Estimated by a model fitted to DFT

Crystal & Functional & Remark & W_sep [J/m^2] \\
\hline
Cu(001) on top of BeO(101̄0) (wurtzite type) & estimated r²SCAN+rVV10 & this method failed a lab check: a work of adhesion's change between two substrates & 0.74 \\
KYS₂(0001) (R3̄m) covered by Ag(110) (Fm3̄m) & estimated r²SCAN+rVV10 & this method failed a lab check: work of separation & 0.3 \\
K₂SiF₆(110) (Fm3̄m) covered by AlP(110) (F4̄3m) & estimated r²SCAN+rVV10 & - & 0.54 \\
LaOCl(001) (P4/nmm) covered by Ag(100) (Fm3̄m) & estimated r²SCAN+rVV10 & this method failed a lab check: work of separation & 0.46 \\
Ga₂Se₃(010) (Cc) covered by ZrAl₃(001) (I4/mmm) & estimated r²SCAN+rVV10 & this method failed a lab check: work of separation & 1.15 \\
I4/mcm AgAuF4(112) on I41/amd TiO2(101) & estimated r²SCAN+rVV10 & - & 0.54 \\
MgBe₂N₂(0001) (P3̄m1) covered by TaO₂(101) (P4₂/mnm) & estimated r²SCAN+rVV10 & this method failed a lab check: work of separation & 1.31 \\
Pt₃Si(111̄) (C2/m) covered by Ti₃Al(101̄0) (P6₃/mmc) & estimated r²SCAN+rVV10 & - & 5.16 \\